Estimates for ideal, clean interfaces

Formula, Functional, Remark, Work of separation [J/m²]
tantalum nitride (11-20) [P-62m] on a cubic MgPd(100) substrate, ML-r2SCAN+rVV10, -, 2.6
orthorhombic nickel germanide (001) on a tetragonal tin(110) substrate, ML-r2SCAN+rVV10, -, 1.7
α-Pt2Si(101) on a trigonal magnesium chloride (0001) substrate, ML-r2SCAN+rVV10, this method failed a lab check: work of separation, 0.3
L12 NbRh3(110) on a chalcopyrite CaGeN2(110) substrate, ML-r2SCAN+rVV10, this method failed a lab check: work of separation, 3
ε-Cu15Si4(100) on a cubic MgAu(110) substrate, ML-r2SCAN+rVV10, -, 2.3
tetragonal zinc fluoride (100) on a scheelite-type CaZnF4(101) substrate, ML-r2SCAN+rVV10, -, 0.7
bcc lithium(111) on a bcc tantalum(100) substrate, ML-r2SCAN+rVV10, -, 2
tetragonal tantalum dioxide (100) on a monoclinic molybdenum dioxide (010) substrate, ML-r2SCAN+rVV10, -, 3.1
Pm-3m TiRu(110) on Fddd SrN6(001), ML-r2SCAN+rVV10, this method failed a lab check: work of separation, 1.9
hexagonal Ti3Se4(10-10) on a c-BN(110) substrate, ML-r2SCAN+rVV10, this method failed a lab check: work of separation, 1.3
orthorhombic Cu2SnTe3(101) on a trigonal AgScSe2(0001) substrate, ML-r2SCAN+rVV10, this method failed a lab check: work of separation, 1
cubic aluminum phosphide (100) on a tetragonal Sr2ZnN2(001) substrate, ML-r2SCAN+rVV10, -, 1.9